These calculated values have been blurred a little, so none is exact.

For a complex of a P substitutional on S and a P substitutional on S in 2H-MoS2 (P63/mmc, no. 194) (remark: P_S–P_S(0) has its parts in two layers; P_S–P_S(-1) has its parts in two layers), the approximate DFT-r2SCAN ε(0/-) − E_v is 0.54 eV.
For a complex of a F substitutional on O and a N substitutional on O in ordered Hf0.5Zr0.5O2 (Pc, no. 7, atomically ordered alloy), the ε(0/-) − E_v expected from approximate DFT-r2SCAN is about 4.67 eV.
The approximate DFT-HSE06 functional places the ε(0/2-) − E_v for a complex of a Si vacancy and a Si vacancy in zinc-blende Si0.5Ge0.5 (atomically ordered alloy) (remark: v_Si–v_Si(0) can rearrange into a lower defect; v_Si–v_Si(-2) can rearrange into a lower defect; v_Si–v_Si can rearrange into a lower defect) at 0.3 eV.
Approximate PBE0 ε(2+/0) − E_v for a complex of an In substitutional on Ga and a S substitutional on O in beta-Ga2O3 (C2/m, no. 12): about 2.17 eV.
In this work, the ε(3+/2+) − E_v for a complex of a N substitutional on O and a Ti substitutional on Zr in monoclinic ZrO2 at the approximate DFT-r2SCAN level is 1.15 eV.
In this work, the ε(2-/3-) − E_v for a complex of a Ge substitutional on Y and an O vacancy in C-type Y2O3 at the approximate DFT-HSE06 level is about 4.68 eV.
When an In substitutional on Hf in monoclinic HfO2 (P21/c, no. 14) is treated with approximate DFT-r2SCAN, the ε(0/-) − E_v is -0.05 eV.
We consider a complex of a Zr vacancy and interstitial H in zircon (ZrSiO4), for which the approximate PBE0 ε(-/3-) − E_v is 2.09 eV.
For a complex of a N substitutional on O and a Sr substitutional on Hf in ferroelectric orthorhombic HfO2, the ε(0/-) − E_v expected from approximate DFT-r2SCAN is about 0.9 eV.
The approximate DFT-HSE06 result for the ε(3-/4-) − E_v of a complex of a Ta substitutional on Hf and interstitial N in monoclinic HfO2 (remark: Ta_Hf–N_i can rearrange into a lower defect) is 5.11 eV.
This section concerns a complex of a Sn substitutional on Ga and a Sn substitutional on Ga in GaN (remark: at or just beyond a band edge in HSE06), whose ε(+/0) − E_v in approximate DFT-HSE06 is 3.08 eV.
System: La on Hf's site next to Zr on Hf's site in HfO2 (Pca21); functional: approximate PBE0; ε(0/-) − E_v: 0.84 eV.
Note on a complex of a Si-on-N antisite defect and interstitial O in beta-Si3N4 (remark: Si_N–O_i can rearrange into a lower defect): ε(-/3-) − E_v with approximate DFT-HSE06 is about 4.50 eV.
The approximate DFT-r2SCAN result for the ε(0/-) − E_v of Zn on Si's site next to Zn on Si's site in diamond cubic Si (Fd-3m) is 0.20 eV.
Approximate DFT-HSE06 | a Mg substitutional on Zr in monoclinic ZrO2 | ε(0/2-) − E_v | 0.97 eV
Next is a complex of a Mo substitutional on In and a Zr substitutional on In in cubic In2O3, where approximate PBE0 puts the ε(3+/2+) − E_v at about 1.76 eV.
Approximate DFT-r2SCAN ε(3-/4-) − E_v for Si on Hf's site next to W on Hf's site in monoclinic HfO2 (P21/c) (remark: some electrons of Si_Hf–W_Hf(-3) may be the host's own): 4.46 eV.
